crystal  method  Gibbs energy of GB segregation [eV]
K solute in Pt at 600 K  ML-r2SCAN  -1.3
Cl solute in Au at 850 K  ML-r2SCAN  -0.5
Au solute in Pt at 400 K  ML-r2SCAN  -0.2
As solute in Au at 800 K  ML-r2SCAN  -0.4
Br in Ti at 650 K  ML-r2SCAN  -0.5
Se solute in Cu at 700 K  ML-r2SCAN  -0.8
Se solute in Mo at 800 K  ML-r2SCAN  -1.4
Zn in Ag at 800 K  ML-r2SCAN  -0.1
Cd in Cu at 450 K  ML-r2SCAN  -0.5
Ta solute in Ru at 600 K  ML-r2SCAN  -0.3
Zr solute in Au at 750 K  ML-r2SCAN  -0.2
Mn in hcp Co at 800 K  ML-r2SCAN  -0.2
Fe solute in Cu at 850 K  ML-r2SCAN  -0.1
Mg solute in Cu at 650 K  ML-r2SCAN  -0.5
Na solute in Ir at 650 K  ML-r2SCAN  -0.9
Mg solute in W at 600 K  ML-r2SCAN  -0.8